Approximate values from a learned model for known or invented materials (not first-principles results).

Within ML-r2SCAN+rVV10, amorphous Al64Ti23Zn8Si5 oxide (remark: a learned potential made the glass) is found to have a density of 3.5 g/cm³. a-W0.43Mg0.2Si0.2Hf0.17Ox was studied in ML-r2SCAN with HSE06's shift (remark: a learned potential made the glass; this method failed a lab check), where its predicted Tauc gap equals 4.4 eV. a-Ni0.76N0.16Ti0.08 was studied in ML-DFT-r2SCAN (remark: a learned potential made the glass), where its formation energy equals -0.1 eV/atom. Within an ML model of a dielectric-dependent hybrid+SOC, PbZr0.25Ge0.75O3/PbTiO3 on SrTiO3(001) (remark: this method failed a lab check) is found to have a hole barrier from the first layer into the second of -0.4 eV.